Estimates, from a fitted model

For each compound: ML-estimated band gap E_g [electron volts]; ML-estimated Young's modulus [gigapascals]
Na2In2SiTe6: 1.76 22
Al4(N2O6)3: 4.56 45
Zn0.2Hg0.8S: 1.10 49
NaZn2GaO4: 3.63 100
GaAlS3: 3.40 63
Cs3Na3Al4Te3Se6: 2.75 23
C0.45O0.55: 4.12 14
K2Eu(AuSe2)2: 1.23 30
orthorhombic Tb3InSe6 [Cmc2_1]: 1.84 70
LiAgSe4: 1.43 35
Na0.9Ag0.1F: 6.51 61
Mg0.9Sr0.1SiO3: 8.00 190
AgAsS6Zn3: 2.34 62
Cu3Zn2Sc0.75Ho2.25S8: 2.03 90
MgSiSb2: 1.36 57
Sr0.22Sn0.78Se: 0.84 57